Crystal & Space group & Functional & Vibrational free energy at 50 K [meV atom⁻¹] \\
\hline
Rb$_{2}$MoO$_{3}$(SO$_{3}$) & Pnma & ML-r2SCAN meta-GGA & 69 \\
N & R$\bar{3}$m & ML-r2SCAN+rVV10 & 85 \\